The following values are all machine-learning estimates of the named functional's results, rather than calculations or measurements. Some random noise has been added.

Entry for the dopant-decorated vacancy S3V in Si (silicon) with the Ni interstitial attached: surrogate HSE06 sequential binding energy (energy with which the preformed neutral cluster holds one further neutral interstitial) = about 1.41 eV.
According to surrogate HSE06, the binding energy (positive if they attract) (between neutral defects) for the Cd-Ru pair (Cd_{Si}–Ru_{Si}) in zinc-blende Si0.5Ge0.5 (F-43m, cubic, chemically ordered alloy) equals 0.42 eV.
Surrogate HSE06 puts the Eb for neutral pair from neutral constituents (positive if bound) for Auᵢ-Nᵢ in Ge at 1.44 eV.
The binding energy (positive if they attract) (between neutral defects) obtained with surrogate HSE06 for Ga on Ge's site next to Sn on Ge's site in diamond-cubic Ge (Fd-3m) is -0.1 eV.
With the surrogate HSE06 functional, the binding energy (positive if they attract) (between neutral defects) for substitutional As neighboring the Nb interstitial in diamond-cubic germanium (Fd-3m) works out to 0.8 eV.
For a substitutional N impurity complexed with a Mn interstitial defect (N_Si–Mn_i) in Si-I, the surrogate HSE06 binding energy (positive if they attract) (between neutral defects) is 2.2 eV.
Our surrogate HSE06 estimate of the complex binding energy for neutral pair from neutral constituents (positive if bound) for a Sb–Ru defect pair (Sb(Ge)–Ru(Si)) in zinc-blende Si0.5Ge0.5 (ordered alloy structure) is 1.1 eV.
Surrogate HSE06 | a fluorine atom occupying a silicon lattice site neighboring vanadium in an interstitial position in zincblende Si<sub>0.5</sub>Ge<sub>0.5</sub> (alloy in an ordered configuration) | E<sub>bind</sub> for neutral defects (positive if bound) | about 1.8 eV
We report the surrogate HSE06 binding energy of the complex (neutral pair from neutral constituents, energy released on pairing) for Cr on Ge's site next to interstitial S in diamond-cubic Ge (Fd-3m) as 1.03 eV.
If you need the trap binding energy (last interstitial only, all species neutral, positive if trapped) for the complex formed when the W_i defect joins the dopant-decorated vacancy Te2V in silicon, surrogate HSE06 gives 2.3 eV.
